These calculated values have been blurred a little, so none is exact

approximate HSE06 run on 4H-SiC, B_Si-Be_Si complex finished: binding energy (attraction positive) for B_Si(-1) + Be_Si(0) → B_Si–Be_Si(-1) = 0.97 eV
approximate HSE06 run on theta-Al2O3, Mg at a site normally held by Al next to a single N atom replacing O finished: energy lowering upon pairing, Mg_Al(-1) + N_O(+1) → Mg_Al–N_O(0) = 0.47 eV